Compound	Space group	Method	Luminous transmittance T_lum for a 10 nm thin film [%]
SiSn12Ti7	#148	ML-r2SCAN	16
Zn7FeB4Rh4	#71	ML-r2SCAN	23
Cr5Zn3	#193	ML-r2SCAN	21
U3Cu3Sn4	#220	ML-r2SCAN	23
MnPd	#221	ML-r2SCAN	19
Pt5ZnAl2	#65	ML-r2SCAN	14
Ti6GeTe2	#189	ML-r2SCAN	26
CaInGaPd2	#12	ML-r2SCAN	37
Cu2TaAl9	#123	ML-r2SCAN	13
Nb5Rh4Ga	#71	ML-r2SCAN	15
Fe2Co3NiGe3	#59	ML-r2SCAN	24
MgC3	#11	ML-r²SCAN+rVV10	69
Y3Sc2Al9Cr3In4Sn	#38	ML-r2SCAN	19
Na2Sc4P3Se2	P-3m1	ML-r2SCAN	55
BaSr2Ca4Mg2	P-31m	ML-r2SCAN	62
Ga2Rh2O7	#227	ML-r2SCAN	79
Ce12PaRe5C16	#139	ML-r2SCAN	31
Ca2PdGe3	Fmmm	ML-r2SCAN	30
TiTaCrIr	F-43m	ML-r2SCAN	10
Ti2IrIn	P4/mmm	ML-r2SCAN	20
TiPdSi	P21/m	ML-r2SCAN	21
MnNb16Zn	#139	ML-r2SCAN	20
Ba2FeZn3	Cm	ML-r2SCAN	31
Ta2Al5V5Fe6Ru6	Cmmm	ML-r2SCAN	12